At the ML-r2SCAN+D3 level, amorphous Ge22Si24As3Se25S26 (remark: a learned potential made the glass) shows an energy of formation of -0.27 eV/atom.